{"compound": "Sr5Sn2O9 (strontium tin oxide)", "space_group": "C2/m, #12", "system": "(001) slab", "method": "ML-r²SCAN", "VBM depth below vacuum [eV]": 4.2}
{"compound": "Zn2Sn3P2O13", "space_group": "P-1, #2", "system": "(101) slab", "method": "ML-r²SCAN", "VBM depth below vacuum [eV]": 7.6}
{"compound": "InSnNbO6 (indium tin niobium oxide)", "space_group": "P4_2nm, #102", "system": "(110) slab", "method": "ML-r²SCAN", "VBM depth below vacuum [eV]": 7.5}
{"compound": "ZnSiO3", "space_group": "Pca2_1, #29", "system": "(111) slab", "method": "ML-r²SCAN", "VBM depth below vacuum [eV]": 7.1}
{"compound": "Pb2ZnTeO6", "space_group": "P-1, #2", "system": "(1-10) slab", "method": "ML-r2SCAN+rVV10", "VBM depth below vacuum [eV]": 5.9}
{"compound": "Na2Cr2PuS6 (sodium chromium plutonium sulfide)", "space_group": "C2/m, #12", "system": "(401) slab", "method": "ML-r²SCAN", "VBM depth below vacuum [eV]": 4.9}
{"compound": "Mg2Al2V2P2O15", "space_group": "P1, #1", "system": "(100) slab", "method": "ML-r2SCAN+rVV10", "VBM depth below vacuum [eV]": 7.6}
{"compound": "C6H18Mn2O16", "space_group": "P-1, #2", "system": "(10-4) slab", "method": "ML-r²SCAN", "VBM depth below vacuum [eV]": 4.8}
{"compound": "Sr2(CN2)Cl2", "space_group": "C2/m, #12", "system": "(11-1) slab", "method": "ML-r²SCAN", "VBM depth below vacuum [eV]": 5.8}
{"compound": "Rb2Pd2S3 (rubidium palladium sulfide)", "space_group": "Fmmm, #69", "system": "(100) slab", "method": "ML-r2SCAN+rVV10", "VBM depth below vacuum [eV]": 3.9}
{"compound": "LaAsS", "space_group": "Pnma", "system": "(111) surface", "method": "ML-r2SCAN+rVV10", "VBM depth below vacuum [eV]": 4.2}
{"compound": "Be7C2N2", "space_group": "Fd-3m, #227", "system": "(310) slab", "method": "ML-r²SCAN", "VBM depth below vacuum [eV]": 3.8}
{"compound": "BaCd(O2)2", "space_group": "I4_1/a, #88", "system": "(114) slab", "method": "ML-r²SCAN", "VBM depth below vacuum [eV]": 4.5}
{"compound": "MnP2O4", "space_group": "P2_1/c, #14", "system": "(100) slab", "method": "ML-r2SCAN+U", "VBM depth below vacuum [eV]": 5.9}
{"compound": "ZnIn3As3Te", "space_group": "Pmn2_1, #31", "system": "(010) slab", "method": "ML-r²SCAN", "VBM depth below vacuum [eV]": 5.1}
{"compound": "Lu3CuO5 (lutetium copper oxide)", "space_group": "Pnma, #62", "system": "(101) slab", "method": "ML-r²SCAN", "VBM depth below vacuum [eV]": 4.5}
{"compound": "BaZrSe3", "space_group": "Pnma", "system": "(121) surface", "method": "ML-r²SCAN", "VBM depth below vacuum [eV]": 5.5}
{"compound": "ZnHgS2 (zinc mercury sulfide)", "space_group": "P-4m2, #115", "system": "(112) slab", "method": "ML-r²SCAN", "VBM depth below vacuum [eV]": 6.0}
{"compound": "Li2HgSiO4", "space_group": "Pna2_1, #33", "system": "(110) slab", "method": "ML-r²SCAN", "VBM depth below vacuum [eV]": 6.0}
{"compound": "Ti3SnO7 (titanium tin oxide)", "space_group": "P2_1, #4", "system": "(001) slab", "method": "ML-r2SCAN+rVV10", "VBM depth below vacuum [eV]": 5.7}
{"compound": "Cd4KSbAs4", "space_group": "P2/m, #10", "system": "(10-3) slab", "method": "ML-r²SCAN", "VBM depth below vacuum [eV]": 4.1}
{"compound": "KGaSb4 (potassium gallium antimonide)", "space_group": "Pnma, #62", "system": "(101) slab", "method": "ML-r²SCAN", "VBM depth below vacuum [eV]": 3.8}
{"compound": "ZnCO3", "space_group": "R-3c, #167", "system": "(10-14) slab", "method": "ML-r2SCAN+U+rVV10", "VBM depth below vacuum [eV]": 7.1}
{"compound": "Nb2O5", "space_group": "C2/c", "system": "(111) surface", "method": "ML-r²SCAN", "VBM depth below vacuum [eV]": 7.6}
{"compound": "BaSr6Be3P2F30", "space_group": "P3_112, #151", "system": "(0001) slab", "method": "ML-r2SCAN+rVV10", "VBM depth below vacuum [eV]": 9.0}
{"compound": "RaAu2S2 (radium gold sulfide)", "space_group": "I4_1/amd, #141", "system": "(105) slab", "method": "ML-r²SCAN", "VBM depth below vacuum [eV]": 4.7}
{"compound": "Ge8Te7Se", "space_group": "R3m", "system": "(11-20) surface", "method": "ML-r2SCAN+rVV10", "VBM depth below vacuum [eV]": 4.8}
{"compound": "FrSbTe", "space_group": "P-3m1, #164", "system": "(0001) slab", "method": "ML-r2SCAN+rVV10", "VBM depth below vacuum [eV]": 2.9}
{"compound": "N3SeO2F", "space_group": "Cc, #9", "system": "(101) slab", "method": "ML-r2SCAN+rVV10", "VBM depth below vacuum [eV]": 7.6}
{"compound": "SrHf7Ti2Pb2O21", "space_group": "C2/c, #15", "system": "(241) slab", "method": "ML-r²SCAN", "VBM depth below vacuum [eV]": 6.1}
{"compound": "ZnBi2TiO6 (zinc bismuth titanium oxide)", "space_group": "Pmmn, #59", "system": "(001) slab", "method": "ML-r²SCAN", "VBM depth below vacuum [eV]": 5.4}
{"compound": "CrOsF6 (chromium osmium fluoride)", "space_group": "P2_1/m, #11", "system": "(100) slab", "method": "ML-r2SCAN+U", "VBM depth below vacuum [eV]": 6.7}